Output of a DFT surrogate for known or invented materials (not calculations):

According to ML-DFT (r2SCAN), O$_{5}$Si$_{2}$Zn [Cmme] has a static relative permittivity of 4.64.

At the ML-DFT (r2SCAN) level, Ca4BeSi10O25 [P2/c] (remark: without LO-TO splitting) shows a top zone-centre optical mode of 1221 cm⁻¹.

At the ML-r²SCAN+rVV10 with HSE06 band edges level, 1L GaTe supported on Nb (110) (remark: this method failed a lab check) shows a Φ$_{Bn}$ of 0.62 eV.

At the ML-DFT (r2SCAN) level, the (10$\bar{1}$1) surface of Hf$_{6}$Ru$_{7}$Ta [R$\bar{3}$] shows a surface formation energy of 2.70 J m⁻².